A fitted model's guesses for possibly hypothetical materials (not first-principles results):

* TlMnTi2O8 in #62: ML-HSE06 high-frequency dielectric constant 4.9
* MnInMoF6 in #163: ML-HSE06, on the structure from r²SCAN+U high-frequency dielectric constant 2.5
* MgZr4O9 in C2: ML-r2SCAN electronic part of the relative permittivity at the r²SCAN level 4.6
* RhTaO4 in #109: ML-HSE06 high-frequency dielectric constant 6.1
* Sr3Ho2Si3O12 in #230: ML-r²SCAN0 high-frequency dielectric constant 2.9
* Ag2MgSnS4 in #146: ML-r2SCAN high-frequency dielectric constant 5.9
* K3SbSe4 in I-43m: ML-r²SCAN and r²SCAN+rVV10 high-frequency dielectric constant 4.4
* NbO(PO4) in #33: ML-r²SCANh high-frequency dielectric constant 3.5